Estimates from a network trained on simulations for real and hypothetical materials (not simulated directly)

[ML-r2SCAN+rVV10 with HSE06 band edges] hexagonal MoTe2(0001)/rhombohedral Ga2O3(10-11) heterojunction, fit 3: conduction band discontinuity ΔE_c (positive if higher in MoTe2) = -0.3 eV
[ML-r2SCAN+rVV10 with HSE06 band edges] hexagonal Li3N(11-20)/cubic Mg2Sn(110) heterojunction: conduction band discontinuity ΔE_c (positive if higher in Li3N) = 0.5 eV
[ML-r2SCAN+rVV10 with HSE06 band edges] orthorhombic GeS(001)/cubic BaO(100) heterojunction, fit 2: conduction band discontinuity ΔE_c (positive if higher in GeS) = -0.3 eV
[ML-r2SCAN+rVV10 with HSE06 band edges] I-42d CdSnP2(110) on R-3c Al2O3(01-12): conduction band discontinuity ΔE_c (positive if higher in CdSnP2) = -3.7 eV